Surrogate-model predictions for possibly hypothetical materials:

Y₂Se₃ (yttrium(III) selenide) (Fddd, orthorhombic), La-on-Y substitution, in the growth environment that most promotes this defect | ML-r²SCAN+rVV10 with HSE06 band edges (remark: further charges may be stable) | energy of defect formation with the Fermi level at the gap centre: 0.4 eV
amorphous TaGeOx (Ta:Ge = 81:19) | ML-r2SCAN (remark: a learned potential made the glass) | εs: 16
La₃Ca₂Sn₃ (Immm, orthorhombic) | ML-r2SCAN | elastic shear modulus: 27 GPa
PdSb₃ (101̄4) (R3̄m, rhombohedral) | ML-r2SCAN | H adsorption energy (r2SCAN): 0.2 eV
Ti₃₂FeAs₂Rh₇N₁₄ (Cmcm, orthorhombic) | ML-r2SCAN | elastic shear modulus: 112 GPa
TiMoN₂ (P4/mmm, tetragonal) | ML-r2SCAN | elastic shear modulus: 133 GPa
MgGa₂Sb₄I₈ (101̄4) (P3̄m1, trigonal) | ML-r²SCAN+rVV10 | VBM depth below vacuum: 5.3 eV
BaMg₂As₂ (P3̄m1, trigonal), vacant Ba site, in the growth environment that most promotes this defect | ML-r²SCAN+rVV10 with HSE06 band edges (remark: further charges may be stable) | energy of defect formation with the Fermi level at the gap centre: 1.4 eV
BiSiSe₃ (R3̄, rhombohedral) | ML-r2SCAN | clamped-ion dielectric permittivity ε(∞): 10
BaHfN₂ (100) (P4/nmm, tetragonal), from the bulk band edges | ML-HSE06 | VBM depth below vacuum: 3.2 eV
Pb2CdUS8 (Cmmm) | ML-r2SCAN | me*: 7 m₀
Ta2ZnCd2FeSe8 (P-1) | ML-G0W0 with spin-orbit coupling | estimated band gap Eg: 0.8 eV
Ca(001) on LaScO3(001) (orthorhombic perovskite structure) | ML-r²SCAN+rVV10 (remark: this method failed a lab check) | separation work: 1.1 J m-2
RuSe₂ (ruthenium diselenide) (Pa3̄, cubic), vacant Ru site | ML-HSE06 (remark: further charges may be stable) | (0/+) thermodynamic transition level above the valence band edge: 0.6 eV
LaCoSb₂ (P4/m, tetragonal) | ML-PBEsol | ρ(300 K): 63 micro-ohm cm
amorphous Ga–Ge–Si–Te (13 at.% Ga, 31 at.% Ge, 11 at.% Si and 45 at.% Te) | ML-r²SCAN+rVV10 (remark: a learned potential made the glass) | Young's modulus: 35 GPa
CaRu₂Sb₂ (100) (I4/mmm, tetragonal) | ML-BEEF-vdW, on RPBE's structures | energy of adsorption Ead of nitrogen at the BEEF-vdW level: -0.3 eV
LiPbAt3 (P3m1) | ML-GW (G0W0@r²SCAN) | estimated band gap Eg: 2.6 eV
CaLaCrTiO₆ (010) (P2₁, monoclinic) | ML-r2SCAN | VBM depth below vacuum: 5.1 eV
Pd₅GaAs (P4/mmm, tetragonal), neutral vacant As site, μ_As at the As-rich limit | ML-r2SCAN | energy of formation: 3.3 eV
Ba2GaAlSe5 (Cmc21), Al on Ga's site, in the growth that favours it most | ML-r²SCAN+rVV10 with HSE06 band edges (remark: further charges may be stable) | energy of defect formation with the Fermi level at the gap centre: 0.0 eV
Zr–W–Al glass (47 at.% Zr, 38 at.% W and 15 at.% Al) | ML-r2SCAN (remark: a learned potential made the glass; the modulus is about 15% above a fully relaxed glass's) | Young's modulus: 112 GPa
HfIrAs (F4̄3m, cubic) | ML-r2SCAN | estimated band gap Eg: 0.1 eV
Cu2MoS4 (I-42d) | ML-r²SCAN+U+rVV10 | estimated band gap Eg: 1.1 eV
NaAlGeSe₄ (I4̄, tetragonal) | ML-r2SCAN | elastic shear modulus: 10 GPa
amorphous Hf₀.₇Al₀.₁₆Mg₀.₁₄Ox | ML-r²SCAN+rVV10 (remark: a learned potential made the glass) | Young's modulus: 150 GPa
BL InBr₃ | ML-r²SCAN+rVV10 (remark: this method failed a lab check) | work of adhesion (Wad): 0.18 J m-2
TaNi₂/AlP(110) metal-semiconductor junction | ML-r²SCAN with HSE06 band edges (remark: this method failed a lab check) | electron injection barrier: 0.7 eV
Ti₃TaIn₂ (P4/mmm, tetragonal) | ML-r2SCAN | plasma energy ħω_p: 2.7 eV
Ag₅Zn₆Al (I4/mmm, tetragonal) | ML-r2SCAN | elastic shear modulus: 27 GPa
Li₂Mg₂O₃ (100) (P2₁/c, monoclinic) | ML-r2SCAN | VBM depth below vacuum: 4.7 eV
C₇H₅Ir (C2/c, monoclinic) | ML-r²SCAN+rVV10 | hole effective mass mh*: 3.2 m₀